Estimates for ideal, clean interfaces

Within ML-predicted r2SCAN+rVV10, orthorhombic Pd₃Te₂ (010) on rhombohedral RbSmS₂ (101̄1) (remark: this method failed a lab check: work of separation) is found to have a work of separation of 0.69 J/m2.
Within ML-predicted r2SCAN+rVV10, Pm-3m TiIr3(110) on Fd-3m MgAl2O4(110) (remark: this method failed a lab check: work of separation) is found to have a work of separation of 2.15 J/m2.
hexagonal TiB₂ (0001) on B2 YAg (110) was studied in ML-predicted r2SCAN+rVV10, where its work of separation equals 3.7 J/m2.
Within ML-predicted r2SCAN+rVV10, Pm-3m Ni3Ge(111) on P-3m1 SiTe2(0001) is found to have a work of separation of 1.58 J/m2.